Note: every value here is a machine-learned estimate of the named method's result; none was calculated or measured. Some random noise has been added.

The surrogate DFT-r2SCAN functional places the relaxed work of adhesion for Ta(110)/MgO(001) with 5.7e14 atoms/cm² of chromium between film and substrate (remark: not checked against measurements) at 1.3 J m-2.
Modelling an overlayer of Sr(111) on Ta-ended Ta<sub>2</sub>N(10-11) with 1.0e15 atoms/cm² of oxygen at the buried interface (remark: not checked against measurements) with surrogate DFT-r2SCAN, one finds that the relaxed film-substrate work of separation is 2.45 J m-2.
Evaluating the relaxed separation work for BeAl<sub>2</sub>O<sub>4</sub>(100) coated with Pd(111), with sulfur at 3/4 monolayer coverage at the boundary (remark: this method failed a lab check: a work of adhesion's change between two substrates) with surrogate r2SCAN+rVV10 gives about 0.8 J m-2.
For the pair binding energy for neutral pair from neutral constituents (isolated defects minus complex) of the S interstitial paired with a substitutional Ca impurity at the Sc site in cubic scandium oxide (Ia-3), surrogate DFT-HSE06 yields about 0.73 eV.
Result for the antimony-on-Si substitution at the junction of Os and SiGe(100) (remark: an idealized interface), surrogate DFT-r2SCAN level, solute segregation energy (energy with the dopant at its preferred interface site less that with it in the semiconductor): -0.8 eV.
The surrogate DFT-HSE06 prediction for the complex binding energy (energy released on pairing) for neutral defects of interstitial Na next to interstitial Na in β-Ga2O3 (C2/m) is 1.4 eV.
With surrogate DFT-HSE06, the binding energy (positive if they attract) (between neutral defects) for a N substitutional on Ge adjacent to a Ta substitutional on Si in zinc-blende Si0.5Ge0.5 (F-43m, an ordered alloy) is 2.3 eV.
Surrogate DFT-HSE06 | the dopant-decorated vacancy Si4V in diamond-cubic germanium (Fd3̄m) after capturing a single zinc interstitial (remark: all defects neutral) | incremental interstitial binding energy | about 5.27 eV
Question: For the Au(001)/ReB<sub>2</sub>(10-10) junction incorporating 12.3 atoms of carbon per square nanometre (remark: not checked against measurements), what is the work of separation after relaxation in surrogate DFT-r2SCAN? Answer: 0.9 J m-2.
In this work, the E_bind for neutral defects (positive if bound) for hydrogen on the arsenic site complexed with chlorine in an interstitial position in cubic BAs (F-43m, cubic) at the surrogate DFT-HSE06 level is about 5.4 eV.
For a pair made of hafnium on the yttrium site and arsenic on the oxygen site in C-type Y2O3, the pair binding energy (neutral defects, isolated defects minus complex) at the surrogate DFT-HSE06 level of theory is about 3.3 eV.
The surrogate DFT-HSE06 prediction for the binding energy (positive if they attract) (between neutral defects) of Cd on Ga's site next to O on Sb's site in zinc-blende GaSb (F-43m) is 1.8 eV.
For the aluminum-on-Si substitution at the plane of contact between Hf<sub>5</sub>Ge<sub>3</sub> (Mn5Si3 type) and Si(111) (remark: an idealized interface), the surrogate DFT-r2SCAN interface segregation energy (referenced to the dopant inside the semiconductor, negative if the best interface site attracts it) is -1.2 eV.
For a vacancy with two In and two Mg on neighbouring lattice sites in Si (remark: all defects neutral), the surrogate DFT-HSE06 cumulative binding energy is 7.0 eV.
The table lists the surrogate DFT-HSE06 E_bind (neutral pair from neutral constituents, positive = bound) for a nitrogen–antimony defect pair (NC–SbC) in 4H-silicon carbide (P63mc, no. 186) as 1.0 eV.
